Estimates from a network trained on simulations for possibly hypothetical materials (not first-principles results)

Calculations on C substituting for Bi (CBi) in MgBi (space group No. 19) with ML-HSE (remark: further charges may be stable) yield a transition level above valence band (0/-1) of 0.0 eV.
Calculations on a (001)-oriented surface of Y2CoSn (space group No. 38) with an ML model of the study of adsorption in HSE06 (starting from r²SCAN's structures) yield an adsorption energy of H2O by HSE06 of -0.8 eV.
Calculations on NaRhGeO4 (space group No. 11) with ML-r²SCAN (remark: without LO-TO splitting) yield a highest zone-center phonon of 729 cm⁻¹.
Calculations on Sr substituting for Ag (SrAg) in Ca2AgBiS4 (space group No. 42) with ML-r²SCAN with HSE06 band edges (remark: further charges may be stable) yield a transition level above valence band (+1/0) of 1.3 eV.
Calculations on a (10-11)-oriented surface of BaPbTi2O6 (space group No. 156) with ML-r²SCAN yield a surface energy of 0.9 J/m².
Calculations on a (010)-oriented surface of Ag2GeTeS2 (space group No. 44) (from the bulk band edges) with ML-HSE yield an ionization energy of 5.6 eV.
With ML-r²SCAN, we obtain for a (101)-oriented surface of Tm2Au2Sn (space group No. 136) a work function of 3.8 eV.
Calculations on CsRb2YNb2O8 (space group No. 164) with ML-r²SCAN yield a shear modulus of 25 GPa.
Calculations on amorphous Sb24Ge14P22Te40 with ML-r²SCAN (remark: a learned potential made the glass) yield a static dielectric constant of 38.
Calculations on Fm-3m K2S(110) on P21/c TaON(100) with ML-r²SCAN+rVV10 (remark: this method failed a lab check) yield a work of separation of 0.8 J/m².
With ML-r²SCAN, we obtain for crystalline ZrC on amorphous Al2O3 (remark: a learned potential made the glass) a unrelaxed work of separation of 1.6 J/m².
With ML-r²SCAN, we obtain for CaScMn2Cu4 (space group No. 63) a bulk modulus of 77 GPa.
Calculations on zinc dissolved at low concentration in fcc Ni with ML-r²SCAN yield a heat of solution from its element of -0.4 eV.
With ML-r²SCAN+rVV10, we obtain for CsSbS2 (space group No. 62) (300 K) an isotopically pure lattice thermal conductivity of 0.8 W/(m K).
With ML-G0W0 with spin-orbit coupling, we obtain for Ag2PO3F (space group No. 15) an estimated band gap of 3.4 eV.
With ML-r²SCAN, we obtain for La2Ag2O2TeS (space group P3m1) (at 300 K) an isotopically pure lattice thermal conductivity of 1.3 W/(m K).
With ML-r²SCAN, we obtain for La2Nb14Zn2SiB4 (space group P4/nmm) an estimated band gap of 0.0 eV.
With ML-r²SCAN+rVV10 with HSE06 band edges, we obtain for the interface between NiAl(110) and scheelite-type LiYF4(112) an electron barrier of 3.8 eV.
With ML-r²SCAN with hybrid band edges, we obtain for Si0.7Mg0.3O1.03N0.44 on a GaN substrate (remark: a learned potential made the glass; this method failed a lab check) an electron barrier of 2.9 eV.
Calculations on a film of MnAl(001) on La2Zr2O7(110) with ML-r²SCAN+rVV10 with HSE06 band edges (remark: this method failed a lab check) yield an electron barrier of 1.4 eV.
With ML-r²SCAN+rVV10, we obtain for monolayer GeSe on Ti3C2Cl2 a unrelaxed work of separation of 0.3 J/m².
With ML-r²SCAN, quasi-harmonic to first order, we obtain for Zn2Ga4Al3 (space group No. 156) a mean linear thermal expansion at 300 K by r2SCAN of 23 10⁻⁶/K.
With ML-HSE06 + SOC, we obtain for GaAs0.625Sb0.375/GaAs on GaSb(001) (remark: this method failed a lab check) an electron barrier from the first layer into the second of -0.1 eV.